Learned estimates of DFT results (not first-principles results)

crystal  symmetry  method  imaginary part of the interband dielectric function at 2 eV
Al₂Zn₆FeCo₂Ni₃  I4/mmm, tetragonal  ML-r2SCAN meta-GGA  18.3
HoOs₃B₂  P6/mmm, hexagonal  ML-r2SCAN meta-GGA  12.4
Sr₂ZnTaO₆  Fm-3m, cubic  ML-r2SCAN meta-GGA  0.271
Y8In4CuHgTe4S9  R-3m  ML-r2SCAN+rVV10  3.24
Fe₃CuAl₆  P4/mmm, tetragonal  ML-r2SCAN meta-GGA  21.6
ZrGa₇In₅  Imm2, orthorhombic  ML-r2SCAN meta-GGA  31.7
La₂Rh₄AgSb₃  P-4m2, tetragonal  ML-r2SCAN meta-GGA  16.3
BaScZn₂  P4/mmm, tetragonal  ML-r2SCAN meta-GGA  14.8
Ba4NiAu3  Pmm2  ML-r2SCAN meta-GGA  11.0
Zr5KS4  I4/m  ML-r2SCAN meta-GGA  14.7
La₂GeTe  R-3m, rhombohedral  ML-r2SCAN meta-GGA  7.5
Sr2Pd2Au  Immm  ML-r2SCAN meta-GGA  10.6